Approximate values from a learned model for possibly hypothetical materials (not calculations):

We ran ML-r²SCAN on ZnSiP2 in R3m (at 300 K) and found that its isotopically pure lattice thermal conductivity is 28.8 W/(m K).
When KInS2 in P4/mbm (at 300 K) is calculated with ML-r2SCAN+rVV10, the isotopically pure lattice thermal conductivity is 2.85 W/(m K).